{"formula": "amorphous Ta45Nb32Ge23 oxide", "xc": "ML-r2SCAN+rVV10", "remark": "a learned potential made the glass", "Young's modulus [GPa]": 74}
{"formula": "YBi2O4Br", "sg": "P4/mmm", "case": "at 300 K", "xc": "ML-DFT-r2SCAN", "phonon thermal conductivity of the isotopically pure crystal [W m-1 K-1]": 7.1}
{"formula": "hafnium metal", "sg": "#194", "case": "single indium impurity atom", "xc": "ML-DFT-r2SCAN", "solution energy relative to the elemental solute [eV]": -0.57}
{"formula": "Ba2NaSiAgO5", "sg": "#38", "xc": "ML-r2SCANh", "formation energy [eV/atom]": -2.52}
{"formula": "C16H13ClFN3O2Se", "sg": "#2", "xc": "ML-r2SCAN+rVV10", "electron band mass [mₑ]": 6.9}
{"formula": "LaSc2N3", "sg": "#143", "case": "absolute temperature 300 K", "xc": "ML-DFT-r2SCAN", "phonon thermal conductivity of the isotopically pure crystal [W m-1 K-1]": 4.6}
{"formula": "Nb2V2Sb2Te9Se9", "sg": "Cm", "xc": "ML-r2SCAN+rVV10", "predicted band gap Eg [eV]": 0.36}
{"formula": "NdYB2N4", "sg": "#12", "case": "O-for-N substitution (O_N)", "xc": "ML-DFT-HSE06", "remark": "further charges may be stable; 4f levels left out", "ε(+1/0) − Ev [eV]": 2.95}
{"formula": "PtAgZn2", "sg": "#225", "xc": "ML-DFT-r2SCAN", "formation energy [eV/atom]": -0.32}
{"formula": "bismuth trioxide", "sg": "#56", "case": "Pb-for-Bi substitution (Pb_Bi), under the most favorable growth conditions for the defect", "xc": "ML-r2SCAN with HSE06 band edges", "remark": "further charges may be stable", "formation energy for EF in the middle of the band gap [eV]": 0.44}
{"formula": "BaMgAgP", "sg": "#129", "xc": "ML-DFT-r2SCAN", "plasma frequency [eV]": 2.46}
{"formula": "EuTa2O6 (0001)", "sg": "#162", "xc": "ML-r2SCAN+rVV10", "ionisation energy [eV]": 2.14}
{"formula": "MoPt3 (111)", "sg": "#221", "xc": "ML-DFT-r2SCAN", "vacuum work function [eV]": 5.31}
{"formula": "V2Pt(NO2)4Br2", "sg": "#14", "xc": "ML-DFT-r2SCAN", "formation energy [eV/atom]": -0.94}
{"formula": "a-ZrO2 with a Nb3Mg metal gate", "xc": "ML-DFT-r2SCAN", "remark": "a learned potential made the glass", "unrelaxed work of separation [J/m²]": 2.43}
{"formula": "junction between ZnMgSe (Zn content 68.75%) and GaAs grown on GaAs(110)", "xc": "ML-HSE06+SOC", "remark": "this method failed a lab check", "CBO (GaAs relative to Zn0.6875Mg0.3125Se) [eV]": -0.14}
{"formula": "LiBaBeO(BO3)", "sg": "#159", "case": "absolute temperature 300 K", "xc": "ML-DFT-r2SCAN", "phonon thermal conductivity of the isotopically pure crystal [W m-1 K-1]": 2.35}
{"formula": "Cd2Ga2SnTe2Se", "sg": "#19", "xc": "ML-DFT-r2SCAN", "mean linear CTE at 300 K [ppm/K]": 7.4}
{"formula": "Sm2CoHfS6", "sg": "P21/c", "xc": "ML-r2SCAN+U", "remark": "without LO-TO splitting", "highest phonon wavenumber at q = 0 (without LO–TO splitting) [cm^-1]": 355}
{"formula": "Tl4NCl", "sg": "#166", "xc": "ML-DFT-r2SCAN", "static εr": 31.5}
{"formula": "Ce3Sc5Ag6Bi9", "sg": "#147", "xc": "ML-DFT-r2SCAN", "shear modulus μ [GPa]": 29.4}
{"formula": "TiZr2B4", "sg": "Immm", "case": "(010) surface", "xc": "ML-DFT-r2SCAN", "surface energy γ [J/m²]": 2.27}
{"formula": "LiTlPuI6", "sg": "#4", "xc": "ML-r2SCAN+rVV10", "valence-band hole effective mass [mₑ]": 1.71}
{"formula": "SrCa3La6Mn2As8", "sg": "#2", "xc": "ML-HSE06+D3", "predicted band gap Eg [eV]": 0.10}